monoclinic ReKO3S in P2_1/c, no. 14; ML-r2SCAN; I_IR of the strongest band 433 km/mol